Machine-learning estimates, not calculations

[estimated r2SCAN+rVV10] TaN (10-10) (P-6m2) on an orthorhombic CsPbBr3 (010) substrate (remark: this method failed a lab check: work of separation): work of separation = 0.4 J/m²